These calculated values have been blurred a little, so none is exact

polar orthorhombic HfO2 in Pca21, Lu substituting for Hf by approximate HSE06 (remark: the host may rearrange around Lu_Hf(+1)) => +1/0 level, VBM-referenced -0.11 eV